Q: What does ML-r2SCAN+U give for K4Mn2O7 (space group C2/m)?
A: The bulk modulus B is 37.9 GPa.

Task: estimate the ML-r2SCAN+rVV10 result for NiGeTa2Mo2O12 (space group Cmmm).
Answer: bulk modulus B 247 GPa

Q: What does ML-DFT (r2SCAN) give for monoclinic K3HfScSn4Rh6 (space group #11)?
A: The bulk modulus B is 34.0 GPa.

Q: What does ML-DFT (r2SCAN) give for hexagonal Ca7H12I2 (space group #174)?
A: The bulk modulus B is 44.1 GPa.

Q: What does ML-DFT (r2SCAN) give for cubic Tm4FeIn (space group #216)?
A: The bulk modulus B is 60 GPa.

Q: What does ML-DFT (r2SCAN) give for tetragonal Ba3Tm2O5Te (space group #123)?
A: The bulk modulus B is 77 GPa.

Task: estimate the ML-DFT (r2SCAN) result for triclinic Bi2TeSe5 (space group #2).
Answer: bulk modulus B 15.6 GPa

Q: What does ML-r2SCAN+U give for NaFeO4 (space group P-1)?
A: The bulk modulus B is 41.9 GPa.

Task: estimate the ML-r2SCAN+rVV10 result for BeAl2TiO6 (space group P21/c).
Answer: bulk modulus B 230 GPa

Q: What does ML-r2SCAN+rVV10 give for orthorhombic La6BiP2S3 (space group #67)?
A: The bulk modulus B is 76 GPa.

Task: estimate the ML-DFT (r2SCAN) result for monoclinic SrNbWO6 (space group #11).
Answer: bulk modulus B 122 GPa

Q: What does ML-r2SCAN+U give for triclinic Be2CuW6O12 (space group #2)?
A: The bulk modulus B is 175 GPa.